Machine-learning estimates, not calculations

With ML-predicted r2SCAN+rVV10, we obtain for Pd2B(101) on top of magnesium germanium phosphide (100) (remark: this method failed a lab check: work of separation) an ideal work of separation (W_sep) of 1.97 J/m². With ML-predicted r2SCAN+rVV10, we obtain for lanthanum oxybromide (001) on top of lithium fluoride (100) an ideal work of separation (W_sep) of 0.21 J/m². With ML-predicted r2SCAN+rVV10, we obtain for I4/m Ba2CaWO6(001) on R-3m B(10-11) an ideal work of separation (W_sep) of 2.4 J/m². Calculations on cubic carbon(111) on top of boron phosphide (111)B with ML-predicted r2SCAN+rVV10 yield an ideal work of separation (W_sep) of 0.88 J/m².